* Li₂MgCdP₂ in P4̄m2: ML-r2SCAN+rVV10 bulk modulus K 58 GPa
* CuInO₂(011̄2) (R3̄m) deposited on SbY(110) (Fm3̄m): ML-r2SCAN+rVV10 with HSE06 band edges E_v(CuInO₂) - E_v(SbY) -1.46 eV